Estimates for ideal, clean interfaces

compound; theory; work of separation (WoS) [J/m²]
TiAl(001)/SrPd2(111) junction; ML-estimated r2SCAN+rVV10; 2.57
Ta2C(0001)/In(101) junction; ML-estimated r2SCAN+rVV10; 3.27